compound  symmetry  method  intraband plasma frequency [eV]
FrBaAgSb<sub>4</sub>Au  C2/m, monoclinic  ML-r²SCAN+rVV10  3.11